Estimates, from a fitted model

Columns: ML-estimated band gap [eV]; ML-estimated atomic volume [Å³/atom]; ML-estimated Debye temperature [kelvin]
Ni$_{3}$FeTe$_{4}$O$_{16}$, 2.58 11.1 471
PbCs$_{2}$I$_{5}$Cl, 1.71 44 98.8
MgCu2Se4Ge, 1.61 23 256
H$_{18}$Si$_{2}$C$_{6}$Se, 5.14 10.6 257
strontium europium magnesium antimonide (Sr$_{0.06}$Eu$_{0.94}$Mg$_{2}$Sb$_{2}$), 0.82 30 243
Na0.75K0.25YbS2, 2.66 23 272
PbS0.37Se0.63, 0.27 28 170
Ga2Bi2.99Sb0.01Se7I, 1.28 28 169
Bi$_{4}$Ge$_{6}$Sb$_{6}$S$_{12}$O$_{9}$, 1.70 21 239
Pnn2 Li2TiWO6, 3.50 10.3 508
Cs2SnBr0.31Cl5.69, 4.36 31 131
tetragonal SrLi$_{2}$Ta$_{0.4}$Nb$_{1.6}$O$_{7}$ (I4/mmm), 3.40 11.8 502
sodium lanthanum gadolinium sulfide (NaLa$_{0.1}$Gd$_{0.9}$S$_{2}$), 3.59 23 288
CaRuF6, 2.27 14.9 252
P-3m1 Nd1.9La0.1SO2, 4.32 18.5 373
hexagonal SbGaS$_{4}$ (P$\bar{6}$m2), 2.45 25 219